Surrogate-model predictions

Q: What does ML-HSE06 give for the As–O complex (As_O–O_i) in alpha-quartz SiO2 (remark: shallow levels aren't counted)?
A: The trap level E_t − E_v (0/-1) is 4.37 eV.

Q: What does surrogate HSE06 give for the Zr–Cl complex (Zr_Ga–Cl_i) in wurtzite GaN [P6_3mc, #186]?
A: The E_bind for Zr_Ga• + Cl_i× ⇌ (Zr_Ga–Cl_i)• (positive if bound) is 0.51 eV.

Task: estimate the ML-r2SCAN result for diffusion of Si-site N via Si vacancies in diamond-cubic Si (charge state -2).
Answer: migration barrier 2.7 eV

Q: What does ML-predicted HSE06 give for the Hf–Zn complex (Hf_Zr–Zn_Zr) in m-ZrO2 (remark: shallow levels aren't counted)?
A: The trap level E_t − E_v (-1/-2) is 1.2 eV.

Q: What does ML-predicted HSE06 give for Be on C's site next to F on C's site in 4H-SiC [P63mc]?
A: The E_bind for Be_C′ + F_C•• ⇌ (Be_C–F_C)• (positive if bound) is 3.04 eV.

Task: estimate the ML-HSE06 result for the vacancy–Ni complex (V_O–Ni_i) in ferroelectric orthorhombic HfO2.
Answer: E_bind for V_O•• + Ni_i•• ⇌ (V_O–Ni_i)•••• (positive if bound) -0.21 eV

Task: estimate the surrogate HSE06 result for diffusion of interstitial Mo in rutile TiO2 (charge state +6).
Answer: migration barrier 1.26 eV

Q: What does ML-predicted HSE06 give for Hf on Al's site next to K on Al's site in θ-Al2O3 [C2/m]?
A: The E_bind for neutral pair from neutral constituents (positive if bound) is 4.84 eV.